ML-r2SCAN+rVV10 predicts that amorphous As21Ge17W62 (remark: a learned potential made the glass) has a Young's modulus of 140 GPa.
ML-r2SCAN+rVV10, quasi-harmonic to first order predicts that ordered BeTe0.5S0.5 [P1, triclinic] has a r2SCAN-calculated average linear thermal expansivity at T = 300 K of 7.8 10⁻⁶/K.
ML-DFT-HSE06 gives Hf3Y4O12 [P1, triclinic] an optical dielectric constant of 3.87.
ML-DFT-r2SCAN gives NaSbP2Te6 [R-3] a r2SCAN-calculated ε_inf of 11.9.
ML-DFT-HSE06 predicts that SrBeGe2P4 [I-4] has an estimated band-gap energy of 0.97 eV.
ML-DFT-r2SCAN predicts that the (011) face of MnSr3O4 [P21/c, monoclinic] has a surface formation energy of 0.84 J m-2.
ML-r2SCAN+rVV10 gives a bilayer of SrCl2O4 (remark: this method failed a lab check) an energy per unit area required to separate the layers of 0.317 J m-2.
ML-r2SCAN+rVV10 gives SnO monolayer supported on Pt(111) an unrelaxed work of separation W_sep of 2.43 J m-2.